Surrogate-model predictions

- Sb(0001) on Al-ended Ti2AlN(0001) (211 MAX structure): ML-predicted r2SCAN+rVV10 (remark: this method has passed no lab check, and failed one on pairs that react) work of separation W$_{sep}$ 0.89 J/m²
- P-4m2 AlGaAs2(100) [zincblende (110)] on Fddd Sc2Se3(001): ML-predicted r2SCAN+rVV10 work of separation W$_{sep}$ 1.27 J/m²
- BaF$_{2}$(111)/PbTi$_{3}$O$_{7}$(101) interface: ML-predicted r2SCAN+rVV10 work of separation W$_{sep}$ 0.5 J/m²
- NiAl(110) bonded to Al-terminated Ta$_{2}$AlC(0001): ML-predicted r2SCAN+rVV10 (remark: this method has passed no lab check, and failed one on pairs that react) work of separation W$_{sep}$ 3.12 J/m²
- Rh$_{2}$P(110)/ScPtSb(110) interface: ML-predicted r2SCAN+rVV10 (remark: this method failed a lab check: work of separation) work of separation W$_{sep}$ 2.47 J/m²
- InS(100)/Rb$_{2}$O(110) interface: ML-predicted r2SCAN+rVV10 work of separation W$_{sep}$ 0.96 J/m²
- Al(100)/tetragonal YSi$_{2}$(101) interface: ML-predicted r2SCAN+rVV10 work of separation W$_{sep}$ 1.75 J/m²
- Pd$_{2}$B(110)/tetragonal MoO$_{2}$(100) interface: ML-predicted r2SCAN+rVV10 work of separation W$_{sep}$ 1.09 J/m²